K2SrZrSe4 (P2/m) by ML-r2SCAN+rVV10 => hole effective mass 0.69 m_e
thallium in copper at 900 K by ML-r2SCAN => grain-boundary segregation free energy ΔG_seg -0.72 eV
largely disordered PtY gate electrode on a-Al2O3 by ML-r2SCAN (remark: a learned potential made the glass) => unrelaxed work of adhesion 3.61 J m⁻²
CsYSi2Te2O12 (P-3) by ML-HSE06 => estimated Eg 5.38 eV